Within ML-r2SCAN meta-GGA, a neutral missing Ti atom in BaO8P2Ti in P2_1 (Ti-rich) is found to have a defect formation energy of 15.80 eV.